Surrogate-model predictions

1. zinc blende CdTe, titanium–vacancy pair moving on the cadmium sublattice, charge state 0: ML-predicted DFT (r2SCAN) migration barrier 1.4 eV
2. SiC (space group P63mc), Sn migration by the vacancy mechanism, 4H, on Si's site, paired with a vacancy of Si, charge -1: ML-predicted DFT (r2SCAN) migration barrier 3.73 eV
3. WSe2 (space group P63/mmc), Pd migration by the interstitial mechanism, bulk 2H, charge +1: ML-estimated DFT (r2SCAN) migration barrier 0.61 eV
4. zinc blende ZnTe, hafnium–vacancy pair moving on the zinc sublattice, charge state -2: ML-predicted DFT (r2SCAN) migration barrier 1.53 eV